PbI1.92Br0.08 | ML-estimated thermal conductivity | 4.10 W/m·K
ZnMo$_{0.3}$W$_{0.7}$O$_{4}$ | ML-estimated band gap | 3.3 eV
Ag10 Cu3 Ge3 S12 Se2 | ML-estimated temperature of fusion | 1015 K
BiI$_{0.2}$Br$_{0.8}$ (space group C2/m, no. 12) | ML-estimated band gap | 0.35 eV
P2 Sb1 Sc3 | ML-estimated highest Γ-point phonon frequency | 310 cm-1
Nd3Lu2Te3P3S12 | ML-estimated static relative permittivity | 13
Nd2TiMn2S2O5 | ML-estimated polycrystalline shear modulus | 54 GPa
SrPdSb | ML-estimated Debye temperature | 228 K
Bi$_{1.39}$In$_{0.61}$O$_{3}$ | ML-estimated band gap | 2.7 eV
YCo2Ge | ML-estimated ΔH_f | -0.59 eV/atom
In$_{0.68}$Ga$_{0.32}$As | ML-estimated band gap | 0.8 eV
K0.8Na1.2MgC2O6 | ML-estimated modulus of compression | 49.6 GPa